Estimates, from a fitted model

Each compound, then its ML-estimated surface electron affinity [electron-volts]
RuS1.9404Se0.0196, 4.5
Ba0.25Sr0.75O, 0.55
Li2MoWS5, 3.9
CsNa2P, 1.3
Al0.8Ga0.2Sb, 4.0
BaSiAg2S4, 3.5
SnH5CCl3N2, 3.4
platinum difluoride, 5.5
NaSi3Br13, 2.6
KAsS2, 3.0
CsK2As, 0.9
Nb2Sn3O10, 4.1
CdH4O4S4Al6, 3.3
SP3, 4.0
PF3 (P63), 1.8
CsCu, 1.7